README: all listed values are machine-learned estimates of what the stated method would give and should not be cited as calculations or measurements. Some random noise has been added.

ML-predicted r2SCAN+rVV10 work of separation (relaxed separated slabs minus the joined interface, per unit area, with the impurity on its preferred side) for an interface holding N impurities at 2.3e14 cm⁻² between Sn(100) and PtSi(111) (MnP structure) (remark: this method has passed no lab check, and failed one on pairs that react): 1.6 J/m².
Method: ML-predicted r2SCAN; property: separation energy per unit area (after relaxation, impurity kept on the side that minimizes the energy); structure: In(101) bonded to ZrO2(101) (tetragonal zirconia structure) with 8.8 H atoms per square nanometre in between (remark: not checked against measurements); value: about 0.18 J/m².
Modelling Os(0001) on Pd2Si(11-21) (Fe2P structure) with an amount of H equivalent to 0.88 ML between them (remark: not checked against measurements) with ML-predicted r2SCAN, one finds that the interfacial work of separation is 1.64 J/m2.
Question: For the interface between Cu(001) and TaSi2(0001) (C40 structure) containing 2.5 C atoms per square nanometre (remark: not checked against measurements), what is the relaxed separation work (lower of the values for leaving the impurity on the film or on the substrate) in ML-predicted r2SCAN? Answer: 2.6 J/m2.
The table lists the ML-predicted r2SCAN interfacial segregation energy (energy at the preferred interface site, taking the semiconductor interior as zero) for N on the Ge sublattice at the buried interface of Er3Si5-covered Ge(110) (remark: an idealized interface) as about -2.5 eV.
For α-silicon nitride-type Si3N4(0001) covered first with 0.11 ML of S and then with Ir(111) (remark: this method failed its lab check), the ML-predicted r2SCAN+rVV10 relaxed separation work is 1.4 J/m2.
Note on Ti2N(101) (anti-rutile structure) coated with Ag(001), with Ti at 8.2 atoms per nm² at the boundary (remark: this method has passed no lab check, and failed one on pairs that react): relaxed separation work (lower of the values for leaving the impurity on the film or on the substrate) with ML-predicted r2SCAN+rVV10 is 3.1 J/m2.
In the case of Ga substituting for Si in the interfacial region of ScPt/Si(111) (remark: an idealized interface), the interfacial segregation energy from ML-predicted r2SCAN is -0.62 eV.
For reference, the ML-predicted HSE06 binding energy (separated minus paired, all defects neutral) for a single F interstitial immediately neighbouring substitutional Y in Si (Fd-3m) is about 2.4 eV.
We consider substitutional Sb in the interfacial region of C49-TiSi2/Ge(110) (remark: an idealized interface), for which the ML-predicted r2SCAN segregation energy (minimum dopant energy over interface sites minus its energy within the semiconductor) is -1.4 eV.
Checked the ML-predicted r2SCAN dopant segregation energy (best interface site relative to the semiconductor interior, negative if the interface is preferred) for an extra Ta atom between lattice sites at the buried interface of NbNi3-covered Si(001) (remark: an idealized interface) and got -2.67 eV.
Property: bulk-to-interface transfer energy (dopant energy at the best interface site minus that in the semiconductor); system: a single Te atom replacing Si at the plane of contact between HfGa3 (relaxed from COD 1522705) and Si(110) (remark: an idealized interface); ML-predicted r2SCAN value: -2.02 eV.
With the ML-predicted HSE06 functional, the pair binding strength (energy by which the neutral pair lies below its separate neutral constituents) for a pair of adjacent defects in polar orthorhombic HfO2 comprising Fe occupying one Hf site and an interstitial Mn atom works out to 7.0 eV.
For the relaxed adhesion energy (work per area to split the interface, minimized over which surface keeps the impurity) of Au(111) on Ti-ended Ti2SC(0001) (211 MAX structure) with S at a dose of 8.1e14 cm^-2 between them (remark: this method has passed no lab check, and failed one on pairs that react), ML-predicted r2SCAN+rVV10 yields 0.6 J/m2.
For reference, the ML-predicted HSE06 pairwise binding energy for the Cu-on-Mo substitution as a nearest neighbour of the F_S substitutional defect in bulk 2H-MoS2 (remark: all defects neutral) is 2.0 eV.
This section concerns the first-neighbour pair formed by one Cr atom adsorbed on the sheet and one S atom adsorbed on the sheet in monolayer MoTe2, whose defect-pair binding energy (all species neutral, positive for attraction) in ML-predicted HSE06 is 1.01 eV.
We consider Be on a host lattice site at an interface site in the Zr5Ge3/Si(001) stack (remark: an idealized interface), for which the ML-predicted r2SCAN interfacial segregation energy (energy at the preferred interface site, taking the semiconductor interior as zero) is -2.0 eV.
